Learned estimates of DFT results.

Calculations on F vacancy in KCa8Cu7F32 (space group Cmmm) with ML-DD-RSH-CAM (remark: further charges may be stable) yield a trap level E_t − E_v (0/-1) of 6.1 eV.
With ML-r2SCAN with HSE06 band edges, we obtain for Si vacancy in SiMo2O8 (space group C2/c) (remark: further charges may be stable) a trap level E_t − E_v (0/-1) of 2.2 eV.
With ML-HSE, we obtain for a vacant As site in rhombohedral As2GeS4 (space group R-3m, No. 166) (remark: further charges may be stable) a trap level E_t − E_v (0/-1) of 0.1 eV.
Calculations on a Mn dopant on a Hf site in rhombohedral HfS2 (space group R-3m, No. 166) with ML-r2SCAN+rVV10 with HSE06 band edges (remark: further charges may be stable) yield a trap level E_t − E_v (0/-1) of 0.9 eV.